Predictions of a model fitted to DFT (not simulated directly):

Within ML-r²SCAN+rVV10, Zn(0001) on B-ended TiB2(0001) (aluminium diboride structure) (remark: this method failed a lab check) is found to have a W_sep of 2.4 J/m2.
Within ML-r²SCAN+U, the CuFeO2(0001) surface (space group P3m1, trigonal) (from the bulk band edges) is found to have an ionisation energy of 5.3 eV.